Within ML-r2SCAN+rVV10, tetragonal K4 Se4 Zr1 [P4_2/nmc, #137] is found to have an in-plane (ab) electron effective mass of 1.44 m0.
Within ML-r2SCAN, Ta3AlGe3N10 [P-6m2] is found to have a hole density-of-states effective mass of 2.16 m0.
Within ML-r2SCAN, orthorhombic Ge6 Hf15 Mg1 Si5 Sn3 [Pmm2, #25] is found to have a DOS(EF) of 0.336 per eV per atom.
Dy2AlS [Cmcm] was studied in ML-r2SCAN, where its density of states at the Fermi level equals 0.453 per eV per atom.
triclinic Cu2 F6 O1 Sn1 [P1, #1] (absolute temperature 300 K) was studied in ML-r2SCAN, where its ω at 90% κph accumulation equals 154 cm^-1.
Within ML-r2SCAN, rhombohedral Ac1 Ir9 Sr2 [R-3m, #166] is found to have an imaginary part of the interband dielectric function at 1.5 eV of 41.9.
hexagonal MoS2(0001) with a Pt(110) overlayer was studied in ML-r2SCAN+rVV10 with HSE06 band edges (remark: this method failed a lab check), where its p-type barrier height equals 0.73 eV.
monoclinic Ga2 In2 Pb2 S9 Zn2 [C2, #5] was studied in ML-r2SCAN+rVV10, where its universal anisotropy index A^U equals 0.84.
hexagonal C2 P1 Ta1 Y2 [P6_3/mmc, #194] was studied in ML-r2SCAN, where its cohesive energy per atom equals 6.71 eV/atom.
cubic Ag1 Fe1 Ir4 S8 [F-43m, #216] was studied in ML-r2SCAN, where its estimated change in the smallest direct energy gap per unit volumetric strain equals 0.44 eV.
Ti3VRu4 [I4/mmm] was studied in ML-r2SCAN, where its K/G equals 2.02.
triclinic ordered Sn0.5Ge0.5SeO3 [P1, #1] was studied in ML-r2SCAN, where its F_vib including zero-point energy at 100 K equals 63.8 meV/atom.
monoclinic Cr3 O2 S2 [C2/m, #12] was studied in ML-r2SCAN, where its Debye temperature TD equals 482 K.
Within ML-r2SCAN, ScTi3Cu2 [C2/c] is found to have a DOS(EF) of 0.695 per eV per atom.
orthorhombic Fe2 O6 Sn1 Sr1 [Amm2, #38] was studied in ML-r2SCAN, where its average phonon frequency equals 340 cm^-1.
Within ML-r2SCAN+rVV10, orthorhombic Au1 Bi2 Hf5 [Cmcm, #63] is found to have a ΔHf (incl. SOC) of -0.25 eV/atom.